In place of calculations or measurements, all entries below give a machine-learned model's estimate of what the named method would yield. Some random noise has been added.

Density functional theory with ML-estimated HSE06 hybrid DFT puts the pair binding energy for neutral defects (energy cost of separating the pair) for the boron-zirconium pair (B(Si)–Zrᵢ) in Si at about 1.8 eV.
For the binding energy (positive if they attract) (between neutral defects) for Br on O's site next to Zn on Ge's site in rutile GeO2 (P42/mnm), the ML-estimated HSE06 hybrid DFT value is 4.25 eV.
Based on ML-estimated HSE06 hybrid DFT, the binding energy (neutral pair from neutral constituents, > 0 is attractive) for the Se$_{O}$-Ta$_{i}$ associate in cubic Sc$_2$O$_3$ (Ia$\bar{3}$) is estimated at 0.3 eV.
For the complex binding energy (neutral pair from neutral constituents, positive means attraction) of S on Si's site next to Sb on Si's site in zinc-blende SiGe (F-43m, an ordered alloy), ML-estimated HSE06 hybrid DFT yields 0.6 eV.
The ML-estimated HSE06 hybrid DFT functional places the trapping energy (energy released when the neutral cluster binds one more neutral interstitial) for an extra B atom between lattice sites bound to the vacancy-centred Ga2V cluster in Ge at 5.4 eV.
Property: E_b for neutral pair from neutral constituents (energy released on pairing); system: a close nitrogen Frenkel pair (N_i–V_N) in beta-Si3N4; ML-estimated HSE06 hybrid DFT value: 9.39 eV.
With ML-estimated HSE06 hybrid DFT, the vacancy-dopant cluster binding energy (amount by which the neutral cluster lies below all its isolated neutral parts) for the In2Se2V cluster in Ge is 6.25 eV.
Evaluating the energy of segregation (dopant at the optimal interface site minus dopant in the semiconductor) for one Ni atom in an interstitial position at the interface between Ni2Si (Co2Si type) and Ge(110) (remark: an idealized interface) with ML-estimated r2SCAN meta-GGA gives -1.86 eV.
